Estimated by a model fitted to DFT

{"compound": "zinc blende gallium(III) phosphide", "system": "Mn diffusing interstitially, +2 charge state", "method": "surrogate r2SCAN meta-GGA", "migration barrier [eV]": 0.9}
{"compound": "zinc blende ZnS", "system": "Ta diffusing interstitially, +4 charge state", "method": "ML-estimated r2SCAN meta-GGA", "migration barrier [eV]": 1.67}
{"compound": "wurtzite beryllia", "system": "Ti diffusing interstitially, +3 charge state", "method": "estimated HSE06 hybrid DFT", "migration barrier [eV]": 1.91}
{"compound": "Nb", "space_group": "Im-3m", "system": "Pt migration by the vacancy mechanism, bcc, on Nb's site, paired with a vacancy of Nb", "method": "ML-predicted r2SCAN meta-GGA", "migration barrier [eV]": 1.45}
{"compound": "4H-carborundum", "system": "vacancy-mediated Na diffusion on the C sublattice, +1 charge state", "method": "surrogate r2SCAN meta-GGA", "migration barrier [eV]": 4.79}
{"compound": "YOF", "space_group": "R-3m", "system": "Re migration by the interstitial mechanism, rhombohedral, charge 0", "method": "surrogate r2SCAN meta-GGA", "migration barrier [eV]": 1.65}
{"compound": "diamond-cubic elemental silicon", "system": "Cr diffusing interstitially, neutral", "method": "ML-r2SCAN meta-GGA", "migration barrier [eV]": 0.96}
{"compound": "BAs", "space_group": "F-43m", "system": "Pt migration by the interstitial mechanism, zinc-blende, charge +2", "method": "surrogate r2SCAN meta-GGA", "migration barrier [eV]": 1.79}
{"compound": "HfO2", "space_group": "P21/c", "system": "Mn migration by the interstitial mechanism, monoclinic, charge 0", "method": "estimated r2SCAN meta-GGA", "migration barrier [eV]": 2.61}
{"compound": "anatase titania", "system": "Mn diffusing interstitially, +4 charge state", "method": "ML-estimated r2SCAN meta-GGA", "migration barrier [eV]": 1.23}
{"compound": "TaN", "space_group": "P-6m2", "system": "Cr migration by the vacancy mechanism, WC-type, on N's site, paired with a vacancy of N", "method": "ML-predicted r2SCAN meta-GGA", "migration barrier [eV]": 4.95}
{"compound": "ZnO", "space_group": "P63mc", "system": "F migration by the interstitial mechanism, wurtzite, charge +1", "method": "ML-predicted HSE06 hybrid DFT", "migration barrier [eV]": 1.9}
{"compound": "ZrO2", "space_group": "P42/nmc", "system": "Ni migration by the interstitial mechanism, tetragonal, charge 0", "method": "surrogate r2SCAN meta-GGA", "migration barrier [eV]": 1.43}
{"compound": "MgO", "space_group": "Fm-3m", "system": "C migration by the vacancy mechanism, rock-salt, on O's site, paired with a vacancy of O, charge +2", "method": "estimated HSE06 hybrid DFT", "migration barrier [eV]": 3.06}
{"compound": "Al2O3", "space_group": "R-3c", "system": "Zn migration by the vacancy mechanism, corundum, on Al's site, paired with a vacancy of Al, charge -3", "method": "ML-predicted r2SCAN meta-GGA", "migration barrier [eV]": 2.41}
{"compound": "fcc iridium", "system": "vacancy-mediated Re diffusion on the Ir sublattice", "method": "ML-predicted r2SCAN meta-GGA", "migration barrier [eV]": 2.69}
{"compound": "zinc blende ZnTe", "system": "Be diffusing interstitially, +2 charge state", "method": "estimated r2SCAN meta-GGA", "migration barrier [eV]": 0.55}
{"compound": "rhombohedral lanthanum aluminum oxide", "system": "Br diffusing interstitially, +1 charge state", "method": "ML-predicted HSE06 hybrid DFT", "migration barrier [eV]": 1.72}
{"compound": "zinc blende gallium(III) antimonide", "system": "Zr diffusing interstitially, +2 charge state", "method": "ML-r2SCAN meta-GGA", "migration barrier [eV]": 1.54}
{"compound": "bixbyite indium sesquioxide", "system": "Bi diffusing interstitially, +3 charge state", "method": "estimated HSE06 hybrid DFT", "migration barrier [eV]": 1.59}
{"compound": "AlAs", "space_group": "F-43m", "system": "Cl migration by the vacancy mechanism, zinc-blende, on As's site, paired with a vacancy of As, charge +3", "method": "ML-predicted r2SCAN meta-GGA", "migration barrier [eV]": 2.43}
{"compound": "rhombohedral lithium metatantalate", "system": "Ca diffusing interstitially, +2 charge state", "method": "ML-estimated r2SCAN meta-GGA", "migration barrier [eV]": 2}
{"compound": "SiO2", "space_group": "P3221", "system": "N migration by the interstitial mechanism, α-quartz, charge +3", "method": "ML-estimated HSE06 hybrid DFT", "migration barrier [eV]": 1.31}
{"compound": "ZrSiO4", "space_group": "I41/amd", "system": "Zn migration by the interstitial mechanism, zircon-type, charge 0", "method": "ML-estimated r2SCAN meta-GGA", "migration barrier [eV]": 0.36}